Crystal; Space group; Case; Functional; Remark; Result
a-GaGeSbS (atomic ratio Ga:Ge:Sb:S = 13:15:23:49); -; -; an ML model of a learned potential; -; mass per unit volume 4.1 g/cc
Mg2Ge2TeAsS; P-62m; -; ML-r2SCAN+rVV10; -; E_form -0.6 eV per atom
orthorhombic Ba3MgAg; Cmcm, orthorhombic; -; ML-DFT (r2SCAN); -; estimated band-gap energy 0.0 eV
orthorhombic Hf2Sc9Mn3CuNi2; Amm2, orthorhombic; -; ML-DFT (r2SCAN); -; E_form -0.1 eV per atom
BaGaAl3; I4mm; (103) surface; an ML model of the study of adsorption in HSE06+D4 (starting from r2SCAN's structures); -; E_ads(O) from HSE06+D4 -2.0 eV
film of Au(111) on LaVO4(001); -; -; ML-r2SCAN+rVV10 with HSE06 band edges; this method failed a lab check; Schottky barrier to the conduction band 1.4 eV
a-Si19.5Y16.6O63.9; -; -; ML-DFT (r2SCAN); a learned potential made the glass; E_form -3.3 eV per atom
trigonal LiTl3Mn2Cl9; P-3m1, trigonal; -; ML-r2SCAN+U+rVV10; -; estimated band-gap energy 0.0 eV
Si0.59375Ge0.40625/Si0.9375Sn0.0625 on Ge(001); -; -; ML-HSE06+SOC; this method failed a lab check; conduction band offset ΔEc (positive if lower in Si0.59375Ge0.40625) -0.2 eV
monoclinic Ba12Ge3IBrN6; Cc, monoclinic; -; ML-r2SCAN+rVV10; -; estimated band-gap energy 0.6 eV
Pa-3 PdSb2(100) on F-43m BAs(110), fit 3; -; -; ML-r2SCAN+rVV10; this method failed a lab check; interface separation energy 1.1 J m-2
CaF2; Pnma; Gd on Ca's site; ML-r2SCAN with HSE06 band edges; "further charges may be stable; 4f levels left out"; (-1/0) level relative to the valence band maximum 8.9 eV